Output of a DFT surrogate for known or invented materials:

Task: estimate the ML-r2SCAN+rVV10 with HSE06 band edges result for N<sub>Se</sub> in barium triselenide (BaSe<sub>3</sub>) (P-42<sub>1</sub>m) (remark: further charges may be stable).
Answer: (0/+1) charge transition level above the VBM 0.30 eV

Task: estimate the ML-RPBE result for a (111) slab of nickel palladium arsenide NiPdAs (P4/nmm).
Answer: RPBE ΔE<sub>ads</sub>(*H) -0.16 eV

Q: What does ML-r2SCAN with HSE06 band edges give for Sc<sub>2</sub>Pt/β-Ga<sub>2</sub>O<sub>3</sub>(010) (remark: this method failed a lab check)?
A: The φ<sub>Bn</sub> is 0.07 eV.

Q: What does ML-r2SCAN give for YBiO<sub>2</sub>I<sub>2</sub> (P1)?
A: The electronic contribution to the dielectric constant from r2SCAN is 5.20.

Task: estimate the ML-r2SCAN result for Ba3Pt2In9 (Immm).
Answer: Drude plasma energy ħΩ_p 3.14 eV

Task: estimate the ML-r2SCAN+rVV10 and HSE06 result for the cesium lanthanum tin sulfide CsLaSn<sub>4</sub>S<sub>10</sub> (Pc).
Answer: ε(0) 11.8

Q: What does ML-r2SCAN give for glassy Zn<sub>0.37</sub>Sn<sub>0.33</sub>In<sub>0.24</sub>Zr<sub>0.06</sub>O<sub>1.51</sub> (remark: a learned potential made the glass)?
A: The zero-frequency dielectric constant is 15.6.

Q: What does ML-r2SCAN give for SnH2F2 (P21)?
A: The direction-averaged coefficient of linear thermal expansion (CLTE) at 300 K is 28.9 ×10⁻⁶ K⁻¹.

Q: What does ML-r2SCAN give for a (101) slab of scandium tungsten nitride Sc<sub>3</sub>WN<sub>5</sub> (P2<sub>1</sub>/m) (from the bulk band edges)?
A: The ionization potential is 5.04 eV.

Q: What does ML-r2SCAN+rVV10 give for V<sub>Ag</sub><sup>0</sup> in Ag<sub>2</sub>BeGeS<sub>4</sub> (I-4) (μ_Ag at the Ag-rich limit)?
A: The E<sub>form</sub> is 1.05 eV.

Task: estimate the ML-r2SCAN+rVV10 result for Cu3As4P8S9Cl3 (Pbcm).
Answer: m<sub>h</sub>* 2.91 mₑ

Task: estimate the ML-r2SCAN+rVV10 result for a (10-10) slab of hexagonal antiperovskite LiBa<sub>3</sub>N.
Answer: γ<sub>surf</sub> 0.30 J m⁻²